Estimates, from a fitted model

ML-estimated stiffness coefficient C13 [GPa]:
Cr₀.₆₆Au₄.₃₄ | 130
Zn₄Pt₃Se₂S₈ | 41
Ta₂NiP₄ | 100
Co₀.₆Ba₀.₄F₂ | 58
Na₇Sb₃W₄O₂₃ | 50
Ca3Ga2N4 | 77
YTa₁₁W | 120
RbAlAg₄S₄ | 33